Machine-learning estimates, not calculations

compound	symmetry	system	method	remark	result
hafnon, HfSiO4	-	complex of a V_Si vacancy and a vacant Si site	surrogate HSE06	shallow levels aren't counted	transition level above valence band (0/-1) 2.38 eV
o-HfO2	Pca21	Mo on Hf's site next to Sn on Hf's site	estimated HSE06	shallow levels aren't counted	ε(-2/-3) − E_V 4.81 eV
α-Al2O3	-	single Al vacancy in the first coordination shell of Nb on the Al sublattice	ML-predicted HSE06	shallow levels aren't counted	location of ε(-1/-2) above the valence band edge 5.08 eV